Machine-learning estimates, not calculations

[estimated HSE06] α-quartz silica (P3₂21, No. 154), Be–K complex (Be_Si–K_Si): binding energy Eb (> 0 is attractive) for (Be_Si–K_Si)′′′ from Be_Si′′ + K_Si′ = 1.11 eV
[ML-HSE06] alpha-Al2O3 (R-3c), Nb on Al's site next to interstitial O: binding energy Eb (> 0 is attractive) for (Nb_Al–Oᵢ)••• from Nb_Al•• + Oᵢ• = -0.69 eV